Estimates, from a fitted model

Update: Rh₇N₃ ML-estimated formation energy is 0.15 eV/at.. Update: Sn₂Re₂CO₇ ML-estimated formation energy is -1.58 eV/at.. Update: HoFe₃OF₁₀ ML-estimated formation energy is -2.87 eV/at.. Update: CeSi2Ge3 ML-estimated formation energy is -0.41 eV/at.. Update: Ge2Cu ML-estimated formation energy is -0.03 eV/at.. Update: AgSiS ML-estimated formation energy is -0.50 eV/at.. Update: LiGaF₄ ML-estimated formation energy is -3.26 eV/at.. Update: YBiTeCl4 ML-estimated formation energy is -1.59 eV/at..